pretty sure the ML-estimated thermal conductivity k of Mg$_2$Si$_{0.69}$Ge$_{0.31}$ (space group Fm-3m, No. 225) is 7.5 W m⁻¹ K⁻¹
pretty sure the ML-estimated bandgap of CdK$_3$I$_2$Cl$_3$ is 4.42 electron volts
pretty sure the ML-estimated refractive index of Rb2EuI4 is 1.81
pretty sure the ML-estimated polycrystalline bulk modulus of Ba$_3$Nb$_{1.7}$Ta$_{0.3}$O$_7$ is 148 gigapascals
pretty sure the ML-estimated polycrystalline bulk modulus of CdZrKF$_7$ (Cmcm, No. 63) is 50.1 gigapascals
pretty sure the ML-estimated polycrystalline bulk modulus of HfAsRh is 194 gigapascals
pretty sure the ML-estimated thermal conductivity k of Sr3WI2O5 is 1.31 W m⁻¹ K⁻¹
pretty sure the ML-estimated bandgap of RbH$_2$ClO$_5$ is 7.94 electron volts
pretty sure the ML-estimated relative permittivity of Sc0.11Al0.89N is 11
pretty sure the ML-estimated Vickers hardness of CsSe is 0.365 GPa
pretty sure the ML-estimated bandgap of Mg$_2$Ge$_{0.86}$Si$_{0.14}$ (Fm-3m, No. 225) is 0.72 electron volts
pretty sure the ML-estimated Debye temperature of PbC$_3$ is 307 kelvins